Machine-learning estimates, not calculations

compound	method	remark	ideal work of separation (W_sep) [J/m^2]
Pm-3n Nb3Au(110) on I4/m Ti5Te4(100)	estimated r2SCAN+rVV10	-	2.08
Xe (110)/monoclinic HfO2 (11-1) junction	estimated r2SCAN+rVV10	-	0.22
P-3m1 PdTe2(0001) on Fm-3m YH2(110)	estimated r2SCAN+rVV10	-	1.81
β-Co (111)/SnO2 (101) junction	estimated r2SCAN+rVV10	this method failed a lab check: work of separation	2.35